Surrogate-model predictions (not simulated directly).

crystal, symmetry, theory, static εr
Sr2YCuHgMoO8, No. 14, ML-PBEsol+U, 23.7